compound, space group, case, method, remark, result
monoclinic MnCd2Se3, Cc, Se(Cd), ML-r²SCAN+rVV10 with HSE06 band edges, further charges may be stable, transition level above valence band (+1/0) 0.52 eV
monolayer SnS2/Cu3Au(111) interface, -, -, ML-r²SCAN+rVV10, -, unrelaxed work of separation 1.33 J/m²
triclinic ZnIn2Te2S2, P1, -, ML-HSE06 hybrid DFT, -, predicted band gap 1.89 eV
Ge8Si20As16Te47Se9 glass, -, -, an ML model of a learned potential, -, density 4.49 g/cm³
trigonal YbAl2Si2, P-3m1, -, ML-r2SCAN meta-GGA, -, predicted band gap 0.00 eV
In(001) (I4/mmm) on top of Ru2Si(001) (Pnma), -, -, ML-r²SCAN+rVV10, this method failed a lab check, work of separation 2.47 J/m²
monoclinic TlIr(VO4)2, C2/m, -, ML-r2SCAN meta-GGA, -, electron effective mass 2.00 m_e
HfTi3As4, P3m1, (10-11) surface, ML-r2SCAN meta-GGA, -, surface energy 1.32 J/m2
Ba2PtSb3, Fmmm, -, ML-r²SCAN+rVV10, -, formation energy -0.94 eV/atom
orthorhombic AgPdSbS2 (010) surface, Cmc21, -, ML-r2SCAN meta-GGA, -, ionization potential 4.97 eV
amorphous Ge28Te48S24, -, -, ML-r2SCAN meta-GGA, a learned potential made the glass, static dielectric constant 17.3
Y2ZrGe3, Pnma, -, ML-r2SCAN meta-GGA, -, plasma frequency 2.34 eV
tetragonal YIn2Ga2 (104) surface, P4/nmm, -, ML-r2SCAN meta-GGA, -, surface energy 0.52 J/m2
monoclinic La3UV2CoO12, P21/c, -, ML-HSE06 hybrid DFT, -, predicted band gap 2.17 eV
monoclinic CaSc3Ga3S9O2, C2/c, -, ML-r2SCAN meta-GGA, -, mean linear thermal expansion at 300 K 8.0 ppm/K
"PbSnO3/PbTiO3 heterojunction, coherently strained to (001)-oriented LSAT", -, -, an ML model of a dielectric-dependent hybrid + spin-orbit coupling, this method failed a lab check, hole barrier from the first layer into the second -0.61 eV